SnO2(100)–Ag(001) interface / ML-r2SCAN+rVV10 with HSE06 band edges / electron Schottky barrier: -0.6 eV
HfSiO4(101)–K(110) interface / ML-r2SCAN+rVV10 with HSE06 band edges / electron Schottky barrier: 2.3 eV